Machine-learning estimates, not calculations

α-Al2O3, As_O-Y_Al complex by estimated HSE06 => defect-pair binding energy for As_O(+1) + Y_Al(0) → As_O–Y_Al(+1) 0.57 eV
rutile GeO2, Zn substituting for Ge beside Cu on the Ge site by ML-estimated HSE06 => binding energy (positive if they attract) (Fermi level at the valence band's top) 0.68 eV
beta-Si3N4, Sn substituting for Si adjacent to the Si vacancy by surrogate HSE06 => binding energy, neutral complex from neutral partners 0.92 eV
wurtzite AlN in P63mc, boron substituting for aluminum beside a silver atom occupying an aluminum site by ML-HSE06 => binding energy for Ag_Al(-1) + B_Al(0) → Ag_Al–B_Al(-1) 0.54 eV
monoclinic ZrO2, magnesium replacing a zirconium atom next to an yttrium atom occupying a zirconium site by estimated HSE06 (remark: shallow levels aren't counted) => (-1/-3) level measured from the valence band maximum 1.7 eV
rutile SnO2, complex of F replacing an O atom and Mn substituting for Sn by ML-predicted HSE06 (remark: shallow levels aren't counted) => E(+1/0) − E_VBM 1.87 eV
C in Fd-3m, interstitial silver diffusion, diamond-cubic, charge +1 by estimated r2SCAN => migration barrier 0.73 eV
β-Ga2O3 in C2/m, interstitial Na next to interstitial O by ML-estimated HSE06 => equilibrium binding energy at the conduction band's bottom 1.56 eV
ZrSiO4 in I41/amd, F substituting for O with the Be_i defect as its nearest neighbour by ML-estimated HSE06 => neutral complex dissociation energy 0.86 eV
wurtzite BeO, interstitially diffusing Ru, q = 0 by estimated r2SCAN => diffusion barrier 1.36 eV
TiO2, W(i) carrying total charge +4, rutile by ML-predicted HSE06 => migration barrier 1.72 eV
InGaZnO₄ in P2/m, F dopant on an O site complexed with interstitial vanadium, ordered mixed crystal by ML-estimated HSE06 (remark: shallow levels aren't counted) => transition level (3+/4+) above E_v 1.34 eV
bixbyite In2O3, Na on In's site next to Se on O's site by surrogate HSE06 (remark: shallow levels aren't counted) => location of ε(+4/+2) above the valence band edge 1.09 eV
monoclinic HfO2 in P21/c, Co interstitial in the first coordination shell of the Ba-on-Hf substitution by surrogate HSE06 (remark: shallow levels aren't counted) => transition level above valence band (+3/+1) 0.81 eV
4H-SiC, Cl occupying one Si site immediately neighbouring Mg occupying one Si site by ML-predicted HSE06 (remark: shallow levels aren't counted) => +2/+1 ionization level above the VBM 0.18 eV
Ni in Fm-3m, C_Ni–V_Ni complex, fcc by ML-r2SCAN => migration barrier 1.24 eV
Y2O3, vacancy-mediated Li_Y (V_Y partner) in charge state -5, bixbyite by surrogate HSE06 => activation energy for migration 2 eV
CaF2 in Fm-3m, C occupying one F site in the first coordination shell of the S_F substitutional defect by estimated HSE06 => binding energy evaluated at mid-gap 3.66 eV
CuAu-I ordered InGaAs2 in P-4m2, interstitial Mn immediately neighbouring Sn substituting for In, an ordered alloy by surrogate HSE06 (remark: shallow levels aren't counted) => (+2/+1) level measured from the valence band maximum 0.21 eV
AlAs in F-43m, interstitial Au diffusion, zinc-blende, charge -1 by ML-r2SCAN => long-range migration barrier 0.76 eV
SiGe, ordered as zinc blende (the real alloy is random), B on Si's site next to P on Si's site by ML-predicted HSE06 => E_B (neutral) 1.38 eV
diamond-cubic Ge in Fd-3m, Ba on Ge's site next to interstitial Mn by surrogate HSE06 (remark: shallow levels aren't counted) => thermodynamic 0/-1 level above the valence band 0.74 eV
zinc-blende ZnTe, missing Zn atom next to a Co_i interstitial by ML-predicted HSE06 => binding energy of the neutral pair 2.5 eV
zinc-blende InP, In monovacancy paired with interstitial K at nearest-neighbour distance by surrogate HSE06 (remark: shallow levels aren't counted) => transition level below conduction band (+1/0) 1.13 eV
rhombohedral LaAlO3, vacancy of La next to interstitial Mn by ML-HSE06 (remark: shallow levels aren't counted) => transition level below conduction band (-2/-3) 0.65 eV
Hf0.5Zr0.5O2 in hafnia's polar orthorhombic form, with Hf and Zr in alternate (001) planes, C_Hf-Zn_Hf pair by ML-predicted HSE06 => binding energy of the neutral pair 1.32 eV
wurtzite GaN, interstitial O as a nearest neighbour of O on the N sublattice by ML-predicted HSE06 => binding energy (positive if they attract) (O_N(+1) + O_i(0) → O_N–O_i(+1)) 0.4 eV
SrTiO3 in I4/mcm, diffusing Ni interstitials carrying total charge +2, tetragonal by surrogate r2SCAN => migration energy 1.94 eV
h-BN in P63/mmc, 1NN complex of Ga on the N sublattice with a vacancy left by a missing B atom by ML-predicted HSE06 => defect-pair binding energy for Ga_N(+1) + v_B(0) → Ga_N–v_B(+1) 8.33 eV
YF3 in Pnma, Zr interstitial in charge state 0, orthorhombic by ML-predicted r2SCAN => migration enthalpy 1.02 eV
hexagonal La2O3 in P-3m1, N_O substitutional defect and the Ag_La substitutional defect on neighbouring sites by ML-HSE06 => fixed-charge binding energy for Ag_La(-2) + N_O(0) → Ag_La–N_O(-2) 0.36 eV
silicon, palladium at a silicon site paired with a Te_Si substitution by surrogate HSE06 => binding energy at E_F = the valence band's top 0.44 eV